Estimates for ideal, clean interfaces

At the ML-predicted r2SCAN+rVV10 level, P63/mmc Sr(0001) on I4/mcm Pt3Ge(101) shows an ideal work of separation of 2.73 J/m².
At the ML-predicted r2SCAN+rVV10 level, Pt2Te3(0001) [R-3m] with a WC(10-10) [P-6m2] overlayer shows an ideal work of separation of 0.94 J/m².
At the ML-predicted r2SCAN+rVV10 level, P63/mmc Nb2AlC(0001) on P63mc PbI2(0001) (remark: this method failed a lab check: work of separation) shows an ideal work of separation of 1.09 J/m².
At the ML-predicted r2SCAN+rVV10 level, P6/mmm LaZn5(0001) on Fm-3m RbBr(110) (remark: this method failed a lab check: work of separation) shows an ideal work of separation of 0.48 J/m².
According to ML-predicted r2SCAN+rVV10, Pmmn CuTe(001) on P63/mmc Ti(10-11) has an ideal work of separation of 2.22 J/m².
According to ML-predicted r2SCAN+rVV10, BAs(110) [F-43m] with a CsCuO(100) [Cmcm] overlayer has an ideal work of separation of 0.54 J/m².
According to ML-predicted r2SCAN+rVV10, AgScO2(01-12) [R-3m] with a NbAs(101) [I41md] overlayer (remark: this method failed a lab check: work of separation) has an ideal work of separation of 1.5 J/m².
According to ML-predicted r2SCAN+rVV10, HfO2(001) [P42/nmc] with an Ag(100) [Fm-3m] overlayer (remark: this method failed a lab check: work of separation) has an ideal work of separation of 0.68 J/m².
According to ML-predicted r2SCAN+rVV10, YGe3(001) [Cmcm] with a TaAs(001) [I41md] overlayer has an ideal work of separation of 3.34 J/m².
At the ML-predicted r2SCAN+rVV10 level, Sc(0001) bonded to YB-terminated aluminium diboride-structured YB2(11−21) (remark: this method has passed no lab check, and failed one on pairs that react) shows an ideal work of separation of 3.18 J/m².
According to ML-predicted r2SCAN+rVV10, MoS2(0001) [P63/mmc] with a Ba5Ta4O15(0001) [P-3m1] overlayer has an ideal work of separation of 0.39 J/m².
According to ML-predicted r2SCAN+rVV10, NdAlO3(0001) [R-3c] with a LaZn5(0001) [P6/mmm] overlayer (remark: this method failed a lab check: work of separation) has an ideal work of separation of 1.28 J/m².
At the ML-predicted r2SCAN+rVV10 level, Cmcm HfTe5(010) on P63/mmc V2GaC(0001) shows an ideal work of separation of 2.23 J/m².
At the ML-predicted r2SCAN+rVV10 level, SrF2(110) [Fm-3m] with a HfN(100) [Fm-3m] overlayer (remark: this method failed a lab check: work of separation) shows an ideal work of separation of 0.91 J/m².
At the ML-predicted r2SCAN+rVV10 level, YF3(101) [Pnma] with an Ag(111) [Fm-3m] overlayer (remark: this method failed a lab check: work of separation) shows an ideal work of separation of 0.38 J/m².
According to ML-predicted r2SCAN+rVV10, RbLuO2(10-14) [R-3m] with a TiSi2(021) [Cmcm] overlayer (remark: this method failed a lab check: work of separation) has an ideal work of separation of 1.1 J/m².
According to ML-predicted r2SCAN+rVV10, CaI2(0001) [P-3m1] with a Cr(110) [Im-3m] overlayer (remark: this method failed a lab check: work of separation) has an ideal work of separation of 0.26 J/m².
At the ML-predicted r2SCAN+rVV10 level, BAs(100) [F-43m] with an AgInTe2(001) [I-42d] overlayer shows an ideal work of separation of 1.35 J/m².
According to ML-predicted r2SCAN+rVV10, Li2Te(110) [Fm-3m] with a LuPd(110) [Pm-3m] overlayer (remark: this method failed a lab check: work of separation) has an ideal work of separation of 1.12 J/m².
According to ML-predicted r2SCAN+rVV10, P-3m1 SrMg2N2(0001) on C2/m BaBiO3(001) has an ideal work of separation of 1.3 J/m².
According to ML-predicted r2SCAN+rVV10, NaHoS2(10-14) [R-3m] with a Rb2Te(110) [Fm-3m] overlayer has an ideal work of separation of 0.32 J/m².
At the ML-predicted r2SCAN+rVV10 level, RbSmSe2(10-14) [R-3m] with a BeO(11-20) [P63mc] overlayer shows an ideal work of separation of 0.43 J/m².
At the ML-predicted r2SCAN+rVV10 level, Re(0001) bonded to FeSi-structured RhSi(001) (remark: this method has passed no lab check, and failed one on pairs that react) shows an ideal work of separation of 4.02 J/m².
According to ML-predicted r2SCAN+rVV10, BaO2(110) [I4/mmm] with a Ta2N(11-2-1) [P-31m] overlayer (remark: this method failed a lab check: work of separation) has an ideal work of separation of 2.44 J/m².